the AuI(001)/La$_2$SiO$_5$(010) heterointerface was studied in ML-r2SCAN+rVV10 with HSE06 band edges, where its valence offset (film less substrate) equals 1.71 eV.

Pnnm In4Se3(100) on F-43m LiAlSi(100) was studied in ML-r2SCAN+rVV10 with HSE06 band edges, where its valence offset (film less substrate) equals -0.38 eV.

Within ML-r2SCAN+rVV10 with HSE06 band edges, the AgGaSe$_2$(103)/SiC(100) (F$\bar{4}$3m) heterointerface is found to have a valence offset (film less substrate) of 0.95 eV.

Within ML-r2SCAN+rVV10 with HSE06 band edges, Pnma GaO2H(100) on I4/mmm CaO2(001) is found to have a valence offset (film less substrate) of -2.24 eV.

the YPO$_4$(110)/MgMoN$_2$(0001) heterointerface was studied in ML-r2SCAN+rVV10 with HSE06 band edges, where its valence offset (film less substrate) equals -6.16 eV.

Within ML-r2SCAN+rVV10 with HSE06 band edges, the SrGeO$_3$(11$\bar{1}$)/MgSiN$_2$(010) heterointerface, lattice match 2 is found to have a valence offset (film less substrate) of -1.74 eV.

the rhombohedral LaAlO$_3$(01$\bar{1}$2)/CuInS$_2$(110) heterointerface, lattice match 2 was studied in ML-r2SCAN+rVV10 with HSE06 band edges, where its valence offset (film less substrate) equals -1.84 eV.

Within ML-r2SCAN+rVV10 with HSE06 band edges, the BaNiF$_6$(11$\bar{2}$0)/Na$_2$O(111) heterointerface is found to have a valence offset (film less substrate) of -2.80 eV.

Within ML-r2SCAN+rVV10 with HSE06 band edges, the MgO$_2$H$_2$(0001)/TlI(010) heterointerface, lattice match 2 is found to have a valence offset (film less substrate) of -1.08 eV.

P3121 BeF2(10-10) on Ibam Ba2ZnSb2(110) was studied in ML-r2SCAN+rVV10 with HSE06 band edges, where its valence offset (film less substrate) equals -7.25 eV.

the rhombohedral LaAlO$_3$(11$\bar{2}$0)/RhF$_3$(10$\bar{1}$4) heterointerface was studied in ML-r2SCAN+rVV10 with HSE06 band edges, where its valence offset (film less substrate) equals 0.05 eV.

the ZrSe$_3$(001)/GaAs(110) heterointerface was studied in ML-r2SCAN+rVV10 with HSE06 band edges, where its valence offset (film less substrate) equals -0.64 eV.